ML estimates for materials that may not exist (not first-principles results).

ML-HSE06 + spin-orbit coupling run on GaP0.125As0.875/AlP0.4375As0.5625 heterojunction, pseudomorphic on GaAs(001) (remark: this method failed a lab check) finished: hole barrier from GaAs0.875P0.125 into AlAs0.5625P0.4375 = 0.70 eV
ML-r²SCAN with HSE06 band edges run on TiFe in contact with Si(001), with segregated F (remark: this method failed a lab check) finished: n-type barrier height = 0.40 eV
ML-HSE06 + spin-orbit coupling run on GaSb0.3125As0.6875/In0.1875Al0.8125As0.75Sb0.25 heterojunction, pseudomorphic on In0.25Al0.75As(001) (remark: this method failed a lab check) finished: hole barrier from GaAs0.6875Sb0.3125 into In0.1875Al0.8125As0.75Sb0.25 = 0.39 eV
ML-DFT (r2SCAN) run on B4Ga4Hf3 (P-3m1) finished: estimated energy gap = 0.00 eV
ML-r²SCAN+rVV10 with HSE06 band edges run on As2S3 (P-1), Co on S's site, in the growth that favours it most (remark: further charges may be stable) finished: defect formation energy at mid-gap = 2.36 eV
ML-DFT (r2SCAN) run on Na2O7P2Pb (P-1) finished: mh = 3.9 m_0
ML-DFT (r2SCAN) run on CaO2Rb2 (Pbcn), pair of Ca_Rb and Rb_Ca antisite defects, charge: 0 finished: antisite pair formation energy (nearby sites) = 1.06 eV
ML-r²SCANh run on Cu16Cd8GeSi8Te15Bi16 (P1) finished: E_form = -0.11 eV/atom